Estimates, from a fitted model

compound | ML-estimated bulk modulus [GPa]
TaBrS (No. 14) | 34.0
Pr2Sn2S7 | 69
WNbY | 121
Zr0.46Nb0.54 | 123
Dy6Zn3Ga2Rh6S24 | 92
K0.95Cs0.05 | 3.17
CdPr2Se4 (I-4) | 60
MgH2SeO5 | 47.9
LaCo3Si2 | 143
Ca2Zn3H3Pb2F15 | 56
CN6Sn4Tm2 | 78
Ni4SbRhO8 | 184
CsC3 | 22.1
ScCoSi2 | 141
Co1.97Al1.03O4 | 225
EuNi3Si0.384In0.096 | 114
AsBrO | 15.7
SrAgBO3 | 78
Nb2Te | 104
Gd1.92Yb0.08O3 | 135
Sr9Mn7O21 (No. 167) | 132
V0.6Ta0.4S2 | 49.8
Cd(HF2)2 (No. 70) | 36.6
Cd6MgSe7 | 52
SnWS4 | 38.3
La2Sb8Ir | 72
Mn3Co3Te7O30 | 120
CaLaTaZnO6 | 144
NbSe | 142
InH2N3O10 | 18.1
MnAsRh0.97Ni0.03 | 121